{"compound": "NiAl(110)/corundum-type In2O3(01−12)", "method": "ML-r²SCAN+rVV10 with HSE06 band edges", "n-type barrier height [eV]": -0.4}